Output of a DFT surrogate for known or invented materials

ML-r2SCAN run on tetragonal ordered AgIn0.5Al0.5Te2 (I-42m) finished: in-plane electron effective mass m*_ab = 0.104 m_e
ML-r2SCAN run on trigonal AgAsTeO6 (P-31c) finished: in-plane electron effective mass m*_ab = 0.33 m_e
ML-r2SCAN run on trigonal ZnAgNaS2 (P3m1) finished: in-plane electron effective mass m*_ab = 0.191 m_e
ML-r2SCAN+U+rVV10 run on RbCrGe2Cl8 (P-3) finished: in-plane electron effective mass m*_ab = 4.6 m_e
ML-r2SCAN run on rhombohedral NaLaO2 (sodium lanthanum oxide) (R-3m) finished: in-plane electron effective mass m*_ab = 0.90 m_e
ML-r2SCAN+rVV10 run on ScTl4Re2I4Br11 (P-6m2) finished: in-plane electron effective mass m*_ab = 6.1 m_e
ML-r2SCAN run on tetragonal PtK2RbO4 (I-4m2) finished: in-plane electron effective mass m*_ab = 5.9 m_e
ML-r2SCAN+rVV10 run on Cs3Bi2Cl9 (P321) finished: in-plane electron effective mass m*_ab = 0.89 m_e
ML-r2SCAN+rVV10 run on Sr2PoBr2 (P-3m1) finished: in-plane electron effective mass m*_ab = 0.39 m_e
ML-r2SCAN+rVV10 run on rhombohedral Tl2Li2SbCl9 (R3m) finished: in-plane electron effective mass m*_ab = 1.06 m_e
ML-r2SCAN+rVV10 run on tetragonal Sr4GeP4 (P4_2/nmc) finished: in-plane electron effective mass m*_ab = 0.46 m_e
ML-r2SCAN run on tetragonal TiLi2K4Ge4O13 (P4nc) finished: in-plane electron effective mass m*_ab = 0.61 m_e
ML-r2SCAN run on hexagonal CaAl2O4 (monocalcium aluminate) (P6_3) finished: in-plane electron effective mass m*_ab = 0.47 m_e
ML-r2SCAN+rVV10 run on rhombohedral InK2CsBr6 (R3) finished: in-plane electron effective mass m*_ab = 0.92 m_e
ML-r2SCAN+rVV10 run on Zn3InAlSe6 (R3) finished: in-plane electron effective mass m*_ab = 0.181 m_e
ML-r2SCAN+rVV10 run on hexagonal SnKAs (P6_3mc) finished: in-plane electron effective mass m*_ab = 0.124 m_e
ML-r2SCAN+rVV10 run on C9H21ClF3N3Si (R3c) finished: in-plane electron effective mass m*_ab = 1.64 m_e
ML-r2SCAN run on Ni8Mn4OS11 (P63mc) finished: in-plane electron effective mass m*_ab = 3.3 m_e
ML-r2SCAN run on tetragonal BeRb3F5 (I4/mcm) finished: in-plane electron effective mass m*_ab = 0.54 m_e
ML-r2SCAN run on hexagonal ScYN2 (P6_3mc) finished: in-plane electron effective mass m*_ab = 0.43 m_e
ML-r2SCAN+rVV10 run on trigonal HfMgBr6 (P-31m) finished: in-plane electron effective mass m*_ab = 3.0 m_e
ML-r2SCAN+rVV10 run on hexagonal Rb3Sb (rubidium antimonide) (P6_3/mmc) finished: in-plane electron effective mass m*_ab = 0.167 m_e
ML-r2SCAN run on rhombohedral NaSbF6 (sodium hexafluoroantimonate(V)) (R-3) finished: in-plane electron effective mass m*_ab = 0.87 m_e
ML-r2SCAN+U run on Cs2MnF4 (I4/mmm) finished: in-plane electron effective mass m*_ab = 0.47 m_e